{"formula": "HfZr2Cu4Si6Ag2", "sg": "Pm", "xc": "ML-GGA-PBEsol", "room-temperature resistivity [μΩ·cm]": 28}
{"formula": "Ta5W5Mo2", "sg": "C2/m, #12", "xc": "ML-r²SCAN", "room-temperature resistivity [μΩ·cm]": 7}
{"formula": "BaAg3", "sg": "Pmmn, #59", "xc": "ML-GGA-PBEsol", "room-temperature resistivity [μΩ·cm]": 18}
{"formula": "ordered CaSb1.5As1.5", "sg": "Pmm2, #25", "xc": "ML-GGA-PBEsol", "room-temperature resistivity [μΩ·cm]": 54}
{"formula": "Hf8Mg2Sc3Al3S19", "sg": "Fdd2, #43", "xc": "ML-PBEsol+SOC", "room-temperature resistivity [μΩ·cm]": 62}
{"formula": "ScTe4", "sg": "P4/mcc, #124", "xc": "ML-PBEsol+SOC", "room-temperature resistivity [μΩ·cm]": 71}
{"formula": "Ba3Si2Ge2", "sg": "Immm, #71", "xc": "ML-r²SCAN", "room-temperature resistivity [μΩ·cm]": 80}
{"formula": "MnPd", "sg": "P4/mmm", "xc": "ML-GGA-PBEsol", "room-temperature resistivity [μΩ·cm]": 11}
{"formula": "NdZn5", "sg": "P6/mmm, #191", "xc": "ML-r²SCAN", "room-temperature resistivity [μΩ·cm]": 25}
{"formula": "TiZn2Te3", "sg": "P2_1/m, #11", "xc": "ML-r²SCAN", "room-temperature resistivity [μΩ·cm]": 145}
{"formula": "Hf9TlC6O2", "sg": "P6_3/mmc, #194", "xc": "ML-r²SCAN", "room-temperature resistivity [μΩ·cm]": 27}
{"formula": "Ce3Ni2Ge7", "sg": "P-4", "xc": "ML-r²SCAN", "room-temperature resistivity [μΩ·cm]": 79}
{"formula": "FeNi2Pd6", "sg": "P-3, #147", "xc": "ML-GGA-PBEsol", "room-temperature resistivity [μΩ·cm]": 5}
{"formula": "ScMoB4", "sg": "Immm", "xc": "ML-PBEsol+SOC", "room-temperature resistivity [μΩ·cm]": 11}
{"formula": "CaMn2Hg2", "sg": "Cm, #8", "xc": "ML-GGA-PBEsol", "room-temperature resistivity [μΩ·cm]": 69}
{"formula": "nickel trialuminide", "sg": "I4/mmm, #139", "xc": "ML-GGA-PBEsol", "room-temperature resistivity [μΩ·cm]": 9}